Estimated by a model fitted to DFT

estimated HSE06 gives interstitial H beside Fe in place of one Ti atom in antiferrodistortive SrTiO3 a pair binding energy at total charge +1 of 0.14 eV.